* hafnium dioxide (space group #14), lanthanum-for-hafnium substitution (La_Hf), growth conditions most conducive to defect formation: ML-r2SCAN with HSE06 band edges (remark: further charges may be stable) defect formation energy with EF halfway between the VBM and CBM 1.1 eV
* barium carbonate (space group #62), hydrogen interstitial defect (H_i), growth conditions most conducive to defect formation: ML-r2SCAN with HSE06 band edges (remark: further charges may be stable) defect formation energy with EF halfway between the VBM and CBM 1.7 eV
* lead zirconium oxide (space group #32), fluorine-for-oxygen substitution (F_O), growth conditions most conducive to defect formation: ML-r2SCAN with HSE06 band edges (remark: further charges may be stable) defect formation energy with EF halfway between the VBM and CBM -0.1 eV
* MgP2 (space group Pna21), Se on P's site: an ML model of the study of a defect (r2SCAN, against HSE06's band edges) (remark: further charges may be stable) E_form (mid-gap Fermi level, growth conditions favoring the defect) 1.9 eV